Read every value below as a machine-learned estimate of what the stated method would give, not as a calculation or measurement. Some random noise has been added.

Note that the ML-predicted HSE06 association energy (energy released on pairing, with all species neutral) for the nearest-neighbour configuration of Cr on the Hf sublattice and one C atom in an interstitial position in HfO2 (Pca21) is about 3.2 eV.
Turning to the F-on-S substitution paired with a single Nb atom replacing Zn at nearest-neighbour distance in zinc-blende ZnS (remark: all defects neutral), the ML-predicted HSE06 defect-defect binding energy amounts to 0.5 eV.
For an interstitial Li atom paired with interstitial Au at nearest-neighbour distance in TiO2 (I41/amd), the ML-predicted HSE06 neutral binding energy (referenced to the two isolated neutral defects, positive if pairing is favoured) is 2.0 eV.
For reference, the ML-predicted HSE06 pair stabilization energy (energy saved by combining two neutral defects into a neutral complex) for the N interstitial directly beside Cu at an interstitial site in wurtzite BeO is 5.94 eV.
Modelling substitutional Te on the O site adjacent to a single Se atom replacing O in ZnO with ML-predicted HSE06, one finds that the defect-pair binding energy (all species neutral, positive for attraction) is -0.3 eV.
In ML-predicted HSE06, the pair binding energy (energy of the isolated neutral defects minus that of the neutral pair) associated with a complex of Ru at a site normally held by W and a single W vacancy at nearest-neighbour separation in WS2 (P63/mmc) is 0.5 eV.
When the nearest-neighbour pair of an extra Pd atom between lattice sites and a single W atom replacing Hf in Hf0.5Zr0.5O2 in hafnia's polar orthorhombic form, with Hf and Zr in alternate (001) planes is treated with ML-predicted HSE06, the neutral binding energy (referenced to the two isolated neutral defects, positive if pairing is favoured) is 4.4 eV.
The short answer is that the ML-predicted HSE06 binding energy (energy released when two neutral defects form a neutral pair) for an extra F atom between lattice sites adjacent to a single Zr interstitial in InGaZnO4 is 4.4 eV.
For Cr substituting for Si in the first coordination shell of the vanadium interstitial in zircon, ZrSiO4, we find the ML-predicted HSE06 binding energy (energy released when two neutral defects form a neutral pair) to be about 4.9 eV.
The value we adopt for the ML-predicted HSE06 pairing energy (isolated neutral defects minus neutral pair, positive if bound) of the Sc_i defect and a vacancy left by a missing O atom in adjacent positions in the SiO2 (P3221) lattice is 2.37 eV.
ML-predicted HSE06 | the 1NN complex of Co at an interstitial site with the Ag-on-Sc substitution in bixbyite Sc2O3 (remark: all defects neutral) | defect-pair binding energy | 5.28 eV
For a system consisting of the Cu interstitial as a nearest neighbour of Hf at an interstitial site in bulk 2H-WS2, the ML-predicted HSE06 pairing energy (isolated neutral defects minus neutral pair, positive if bound) is 0.40 eV.
Going by ML-predicted HSE06, the binding energy (cost of moving the two defects far apart, all species neutral) for WS2 (P63/mmc) with Te on the S sublattice sitting right next to one Mo atom in place of a host W atom should be 0.4 eV.
